Rough figures, taken from calculations and perturbed at random.

If approximate HSE06+SOC (Ansatz) is used for the P-doped a-Ti0.50Si0.50/Si contact (wide-cell sample 1, dopant on Si site 8 in plane 5, with 4 Si neighbors), the resulting dopant segregation energy referenced to the bulk is -0.49 eV.
The short answer is that the approximate r²SCAN+rVV10 with HSE06 band edges conduction band offset E_c(film) − E_c(substrate) for BP(110) on top of MgTe(10-10) is about -0.71 eV.
The short answer is that the approximate r2SCAN relative energy ΔE at the substitutional Ga site in the third atomic layer of GaN (main interface site taken as zero) for the Sn-for-Al or Sn-for-Ga substitution at the heterointerface of Al0.25Ga0.75N on (0001)-oriented GaN (2.85×10¹⁴ per cm²) is -0.03 eV.
Going by approximate r2SCAN, the minimum segregation energy for K solute in hcp Co at 800 K should be -1.32 eV.
Density functional theory with approximate r2SCAN puts the energy of segregation to the interface from within GaN for As_N at the Al0.25Ga0.75N/GaN(0001) interface (0.71×10¹⁴ per cm²) at -0.07 eV.
The approximate r²SCAN+rVV10 with HSE06 band edges prediction for the conduction band offset E_c(top layer) − E_c(bottom layer) of a bilayer with MoSeTe on top of ZrSeS (remark: unreliable, as it has next to no gap) is 1.6 eV.
For a system consisting of the In0.5Al0.5As/InP(001) heterojunction with an interfacial Cu interstitial (1.43×10¹⁴ per cm²), the approximate HSE06 energy of segregation to the interface from within In0.5Al0.5As is about 0.03 eV.
Based on approximate r2SCAN, the association energy (P_Si^{+} + V_Si^{-} ⇌ (P_Si–V_Si)^{0}, energy released on pairing) for a missing silicon atom paired with a phosphorus substitutional on silicon in zircon-type HfSiO4 (remark: P_Si–v_Si can rearrange into a lower defect; v_Si can rearrange into a lower defect) is estimated at about 0.3 eV.
The value we adopt for the approximate r2SCAN migration barrier in all three dimensions of indium-vacancy-assisted migration of indium-site aluminum in InP (charge state -3) is 1.65 eV.
The approximate HSE06 prediction for the association energy (neutral pair from neutral constituents, energy released on pairing) of O on S's site next to O on S's site in 2H-MoS2 (P63/mmc) is 0.6 eV.
With approximate r2SCAN, the (2+/+) defect level above the top of the valence band for an yttrium substitutional on aluminum paired with a calcium substitutional on aluminum in alpha-Al2O3 (R-3c) is -0.6 eV.
